Machine-learning estimates, not calculations

| Crystal | Theory | Remark | Work of separation [J/m^2] |
|---|---|---|---|
| cubic YIr2(110)/hexagonal Ti3AlC2(0001) interface | surrogate r²SCAN+rVV10 | - | 4.82 |
| tetragonal Zr5Te4(110)/cubic Ta(100) interface | surrogate r²SCAN+rVV10 | - | 2.16 |
| Ni(111)–Ti-terminated 211 MAX-type Ti2AlC(0001) interface | surrogate r²SCAN+rVV10 | this method has passed no lab check, and failed one on pairs that react | 5.27 |
| hexagonal Zr5Si3(10-10)/tetragonal TaRu(111) interface | surrogate r²SCAN+rVV10 | - | 4.42 |
| rhombohedral RbSmO2(0001)/cubic CsBr(110) interface | surrogate r²SCAN+rVV10 | - | 0.2 |
| hexagonal Pm(0001)/cubic SrHg(111) interface | surrogate r²SCAN+rVV10 | - | 1.66 |
| Pnma PtGe(011) on P-3m1 ZrTe2(0001) | surrogate r²SCAN+rVV10 | - | 0.57 |
| V(110) on BeAl2O4(100) (olivine structure) | surrogate r²SCAN+rVV10 | this method failed a lab check: a work of adhesion's change between two substrates | 2.1 |
| cubic PrHg(111)/hexagonal Ru(10-11) interface | surrogate r²SCAN+rVV10 | - | 3.44 |
| cubic Pd(110)/tetragonal HfGeO4(001) interface | surrogate r²SCAN+rVV10 | this method failed a lab check: work of separation | 1.08 |
| cubic FeRh(110)/rhombohedral GaGeTe(0001) interface | surrogate r²SCAN+rVV10 | this method failed a lab check: work of separation | 0.77 |
| tetragonal Ti2N(110)/cubic NiMnSb(111) interface | surrogate r²SCAN+rVV10 | - | 3.6 |
| orthorhombic ScGe2(021)/tetragonal TiAl(101) interface | surrogate r²SCAN+rVV10 | - | 2.85 |
| tetragonal Mo2N(001)/cubic HoTl(100) interface | surrogate r²SCAN+rVV10 | - | 3.14 |
| Pmc21 InGaN2(110) [wurtzite (10-10)] on Cmcm BaPdS2(010) | surrogate r²SCAN+rVV10 | - | 1.58 |
| P6/mmm YSi2(10-10) on P6/mmm YbSi2(11-21) | surrogate r²SCAN+rVV10 | - | 1.68 |
| orthorhombic Pb2OClF(010)/tetragonal BiOBr(001) interface | surrogate r²SCAN+rVV10 | - | 0.25 |
| hexagonal Pd2Si(11-21)/monoclinic Pd5B2(100) interface | surrogate r²SCAN+rVV10 | - | 2.97 |
| orthorhombic Pd7Se4(010)/monoclinic Ag2ZnSiO4(010) interface | surrogate r²SCAN+rVV10 | this method failed a lab check: work of separation | 1.44 |
| monoclinic CoGe(100)/orthorhombic SnWO4(010) interface | surrogate r²SCAN+rVV10 | this method failed a lab check: work of separation | 1.08 |
| La(001)–monazite-type LaPO4(001) interface | surrogate r²SCAN+rVV10 | this method failed a lab check: a work of adhesion's change between two substrates | 1.05 |
| cubic PdAs2(110)/tetragonal BaTiO3(210) interface | surrogate r²SCAN+rVV10 | this method failed a lab check: work of separation | 0.9 |
| Fm-3m Pd(111) on Pm-3m SrTl(110) | surrogate r²SCAN+rVV10 | - | 2.94 |
| RuAl(110) on YVO4(100) (zircon structure) | surrogate r²SCAN+rVV10 | this method failed a lab check: a work of adhesion's change between two substrates | 0.95 |
| cubic NbIr3(110)/hexagonal NbSi2(10-10) interface | surrogate r²SCAN+rVV10 | - | 6.43 |
| tetragonal Cr5B3(112)/tetragonal PdHg(110) interface | surrogate r²SCAN+rVV10 | - | 2.95 |
| Im-3m Na(110) on Fddd SrN6(113) | surrogate r²SCAN+rVV10 | this method failed a lab check: work of separation | 0.38 |
| cubic LuPd(110)/cubic PbF2(110) interface | surrogate r²SCAN+rVV10 | this method failed a lab check: work of separation | 1.78 |
| rhombohedral Ba3V2O8(0001)/rhombohedral Ba3As2O8(0001) interface | surrogate r²SCAN+rVV10 | - | 1.37 |
| hexagonal WN(10-12)/tetragonal CaHBr(001) interface | surrogate r²SCAN+rVV10 | this method failed a lab check: work of separation | 0.49 |
| cubic ScRh3(100)/cubic Xe(111) interface | surrogate r²SCAN+rVV10 | this method failed a lab check: work of separation | 0.32 |
| P6422 TaSi2(0001) on P63/m Ca5P3O12F(0001) | surrogate r²SCAN+rVV10 | this method failed a lab check: work of separation | 1.08 |